| Formula | Symmetry | Case | Method | Remark | Result |
|---|---|---|---|---|---|
| a-Nb28Ge33Se39 (at.%) | - | - | ML-r2SCAN+rVV10 | a learned potential made the glass | elastic modulus 57 GPa |
| triclinic AgAlBr3F | P1, no. 1 | - | ML-r2SCAN+rVV10 | - | electron band mass 0.4 m0 |
| orthorhombic CdCs2HgPr2Se6 | Cmcm, no. 63 | - | ML-r²SCAN | - | K0 27 GPa |
| amorphous Ge53Ga33Ti14 oxide | - | - | ML-r2SCAN+rVV10 | a learned potential made the glass | formation energy E_f -2.0 eV per atom |
| Ca7Co2Ni4H24 | I4/mcm | - | ML-r²SCAN | - | K0 77 GPa |
| PbZr0.5Hf0.5O3/KTaO3 on Ba0.5Pb0.5TiO3(001) | - | - | an ML model of a dielectric-dependent hybrid with spin–orbit coupling | this method failed a lab check | band offset VBM(PbZr0.5Hf0.5O3) − VBM(KTaO3) 1.0 eV |
| CuAlO2(01−12) (delafossite type) covered by Na(110) | - | - | ML-r2SCAN+rVV10 | this method failed a lab check | separation work 0.7 J m-2 |
| hexagonal PrSbSr | P-6m2, no. 187 | - | ML-PBEsol with spin–orbit coupling | - | ρ(300 K) 85 μΩ-cm |
| a-Ho0.7Sr0.3O1.35 on top of GaN | - | - | ML-r2SCAN with hybrid band edges | a learned potential made the glass; this method failed a lab check; 4f levels left out | conduction band offset (CBO, Ho0.7Sr0.3O1.35 relative to GaN) 1.4 eV |
| Cr3B4 on a 4H-SiC(000-1) substrate | - | - | ML-r²SCAN | - | interfacial energy γ 2.1 J m-2 |
| MgGa2O4(001) (spinel type) covered by CoAl(110) | - | - | ML-r2SCAN+rVV10 | this method failed a lab check | separation work 0.9 J m-2 |
| Ca3Co8Si5 | Pm-3m | (110) surface | an ML model of the study of adsorption in HSE06+D4 (starting from r2SCAN+rVV10's structures) | - | E_ads(O) from HSE06+D4 -1.9 eV |